Learned estimates of DFT results for materials that may not exist (not first-principles results).

ML-r2SCAN gives CuAl7 [Fm-3m] a bulk modulus B of 99 GPa.